Surrogate-model predictions

[estimated HSE06] zinc-blende SiGe, O_Si-H_i pair, an ordered alloy: binding energy of the complex formed via O_Si(0) + H_i(+1) → O_Si–H_i(+1) = 1.77 eV